Surrogate-model predictions

compound & method & remark & work of separation [J/m²] \\
\hline
Ce(111) on LaAlO3(10−14) (rhombohedral perovskite structure) & ML-estimated r²SCAN+rVV10 & this method failed a lab check: a work of adhesion's change between two substrates & 1.94 \\
trinickel boride (001)/tungsten monoboride (001) junction & ML-estimated r²SCAN+rVV10 & - & 4.95 \\
Pm-3m RuAl(111) on P63/mmc MoSe2(0001) & ML-estimated r²SCAN+rVV10 & this method failed a lab check: work of separation & 1.37 \\
lithium zinc nitride (110)/Ca$_3$SnO(110) junction & ML-estimated r²SCAN+rVV10 & - & 1.38 \\
Ni(001) on WO3(010) (monoclinic tungsten trioxide structure) & ML-estimated r²SCAN+rVV10 & this method failed a lab check: a work of adhesion's change between two substrates & 1.11 \\
Ca(001) on Li-ended LiAlO2(101) (γ-LiAlO2 structure) & ML-estimated r²SCAN+rVV10 & this method failed a lab check: a work of adhesion's change between two substrates & 0.71 \\
BaCu$_4$S$_3$(010)/dicalcium germanide (001) junction & ML-estimated r²SCAN+rVV10 & - & 1.01 \\
Pd$_3$Te$_2$(010)/CoPt(001) junction & ML-estimated r²SCAN+rVV10 & - & 3.01 \\
nickel(II) sulfide (02$\bar{2}$1)/Si$_3$Ge(112) [diamond structure (110)] junction & ML-estimated r²SCAN+rVV10 & this method failed a lab check: work of separation & 1.95 \\
AlTi$_4$N$_3$(0001)/cobalt monogermanide (100) junction & ML-estimated r²SCAN+rVV10 & - & 4.25 \\
PdCu$_3$(100)/rubidium chloride (100) junction & ML-estimated r²SCAN+rVV10 & this method failed a lab check: work of separation & 0.44 \\
YGe(111)/tin dioxide (100) junction & ML-estimated r²SCAN+rVV10 & this method failed a lab check: work of separation & 2.06 \\
sodium(110)/palladium silicide (11$\bar{2}$1) & ML-estimated r²SCAN+rVV10 & this method has passed no lab check, and failed one on pairs that react & 1.47 \\
Pbcn FeAl3Si2(001) on Im-3 IrAs3(100) & ML-estimated r²SCAN+rVV10 & this method failed a lab check: work of separation & 2.34 \\
scandium(0001)/Sr-terminated strontium hafnate (101) & ML-estimated r²SCAN+rVV10 & this method failed a lab check: a work of adhesion's change between two substrates & 1.53 \\
niobium(110)/hexagonal cobalt(0001) junction & ML-estimated r²SCAN+rVV10 & - & 4.74 \\